A fitted model's guesses for known or invented materials (not first-principles results)

TiS(PS₄) (Pna2₁) by ML-hybrid DFT (HSE06) → high-frequency dielectric constant 5.48
SrMgBiF (P4/nmm) by ML-r2SCAN and r2SCAN+rVV10 → high-frequency dielectric constant 7.29
Mn₂AuF₅ (Amm2) by ML-r2SCAN0 → high-frequency dielectric constant 3.03
Mg3Cd4S7 (P63) by ML-hybrid DFT (HSE06) → high-frequency dielectric constant 4.49
AlGe₂As (Pmm2) by ML-DFT (r2SCAN) → high-frequency dielectric constant ε_∞ (r2SCAN) 12.1
Cu₂MoO₄ (Fd3̄m) by ML-DFT (r2SCAN) → high-frequency dielectric constant 10.8
Ag3(PF6)F2 (C222) by ML-hybrid DFT (HSE06) → high-frequency dielectric constant 2.27
K₂GeO₂S (P6̄) by ML-DFT (r2SCAN) → high-frequency dielectric constant 2.85